Machine-learning estimates, not calculations

With estimated HSE06, we obtain for the Cd_Zr-Hf_Zr complex in monoclinic ZrO2 (remark: shallow levels aren't counted) a transition level above valence band (+1/0) of 0.43 eV. With estimated HSE06, we obtain for P on Si's site next to interstitial Si in silicon (remark: shallow levels aren't counted) a 0/-1 ionization level above the VBM of 0.83 eV. With estimated HSE06, we obtain for Al on Zn's site next to C on Se's site in zinc-blende ZnSe [F-43m] (remark: shallow levels aren't counted) a position of the 0/-1 level above the VBM of 0.58 eV. With ML-estimated HSE06, we obtain for Ag on Al's site next to Ti on Al's site in wurtzite AlN [P63mc] (remark: shallow levels aren't counted) a +1/0 charge-state transition energy above the VBM of 0.7 eV. With surrogate HSE06, we obtain for the Ga_Hf-La_Zr pair in HfZrO4 [Pc] (an ordered alloy) (remark: shallow levels aren't counted) a thermodynamic charge transition level (+2/+1) from the valence band of 0.42 eV. With ML-HSE06, we obtain for the As_C substitutional defect in the first coordination shell of the I_Si substitutional defect in 4H-SiC (remark: shallow levels aren't counted) a thermodynamic +1/0 level above the valence band of 2.12 eV. With ML-predicted HSE06, we obtain for a Mo_Ga substitution next to a carbon atom at an interstitial site in wurtzite GaN (remark: shallow levels aren't counted) a (+2/+1) level measured from the valence band maximum of 1.12 eV. With ML-HSE06, we obtain for the P_Al-Ti_Al complex in alpha-Al2O3 [R-3c] (remark: shallow levels aren't counted) a thermodynamic charge transition level (-4/-5) from the valence band of 7.71 eV. With ML-HSE06, we obtain for Si on Ge's site next to interstitial Cu in quartz-type GeO2 (remark: shallow levels aren't counted) a +1/-1 ionization level above the VBM of 4.49 eV. Calculations on substitutional O on the Se site and the Mg-on-W substitution side by side in bulk 2H-WSe2 with ML-predicted HSE06 (remark: shallow levels aren't counted) yield a transition level above valence band (-1/-2) of 0.68 eV. Calculations on the Hf_La-N_i pair in hexagonal La2O3 with ML-estimated HSE06 (remark: shallow levels aren't counted) yield an energy of the +4/+3 transition above the valence band top of 1.35 eV. Calculations on the nearest-neighbour pair of Te at a site normally held by O and one Sn atom in place of a host Ga atom in crystalline InGaZnO4, with Ga and Zn ordered in rows with ML-predicted HSE06 (remark: shallow levels aren't counted) yield a +2/+1 level relative to the VBM of 0.69 eV. Calculations on antimony on the germanium site paired with an extra, interstitial lithium atom in germanium with ML-estimated HSE06 (remark: shallow levels aren't counted) yield a (+2/0) level measured from the valence band maximum of 0.64 eV. With ML-HSE06, we obtain for a complex of Hf on the Si site and a N vacancy in β-Si3N4 (remark: shallow levels aren't counted) a (-1/-2) level measured from the valence band maximum of 4.34 eV. With estimated HSE06, we obtain for F on C's site next to S on C's site in C [Fd-3m] (remark: shallow levels aren't counted) a thermodynamic +1/0 level above the valence band of 2.2 eV. Calculations on the first-neighbour pair formed by substitutional Ca on the Sn site and H at an interstitial site in rutile SnO2 with ML-estimated HSE06 (remark: shallow levels aren't counted) yield a transition level above valence band (+1/0) of 0.59 eV.